# Estimates from a network trained on simulations for possibly hypothetical materials

ML-r2SCAN run on Al2NiO4 (space group C2), (26-1) face, from the bulk band edges finished: ionization potential = 6.04 eV
ML-r²SCAN and r²SCAN+rVV10 run on CdSb2I2 (space group R-3m) finished: εs = 13.0
ML-r²SCAN+U run on Li5Fe3(AsO4)4 (space group P21/c) finished: predicted electronic band gap = 1.11 eV
ML-r2SCAN run on Bi2PrO4Cl (space group P4/mmm), at 300 kelvin finished: isotope-pure lattice thermal conductivity (LTC) = 5.6 W m-1 K-1
ML-HSE06 run on non-crystalline Te36S36Ge14Si14 (remark: a learned potential made the glass) finished: predicted bandgap without tail states = 1.87 eV
ML-r2SCAN run on I in Al at 400 K finished: grain-boundary segregation free energy ΔG_seg = -1.81 eV
ML-r2SCAN run on SnTi7Mg16O32 (space group C2) finished: compression modulus = 149 GPa
ML-r2SCAN run on La2C2N (space group I41/amd) finished: bulk resistivity at room temperature = 45.6 μΩ-cm